Estimated by a model fitted to DFT

| crystal | case | theory | remark | result |
|---|---|---|---|---|
| zinc-blende SiGe | Mn at a Si site beside substitutional B on the Ge sublattice, an ordered alloy | ML-estimated HSE06 | shallow levels aren't counted | ε(0/-1) − E_V 0.42 eV |
| anatase TiO2 | nearest-neighbour configuration of the As_O substitutional defect and a single F interstitial | ML-HSE06 | shallow levels aren't counted | transition level above valence band (0/-2) 2.72 eV |